Calculated results with some random noise added

- zinc-blende CdTe (F-43m), vacancy on the cadmium site next to a vacancy on the cadmium site: approximate HSE06 (remark: v_Cd–v_Cd(0) can rearrange into a lower defect; the host may rearrange around v_Cd–v_Cd(0); v_Cd–v_Cd can rearrange into a lower defect) E_B (neutral) 1.15 eV
- α-quartz SiO2, Mg_Si substitutional defect and an interstitial H atom on neighbouring sites: approximate HSE06 (remark: the host may rearrange around Mg_Si–H_i(+2); the host may rearrange around Mg_Si(+1); a lower state of Mg_Si(+1) may be missing) binding energy (attraction positive) for Mg_Si(+1) + H_i(+1) → Mg_Si–H_i(+2) 1.24 eV